Estimated by a model fitted to DFT

IrGe (001) on a MoO3 (100) substrate | ML-r2SCAN+rVV10 (remark: this method failed a lab check: work of separation) | work of separation: 0.84 J/m²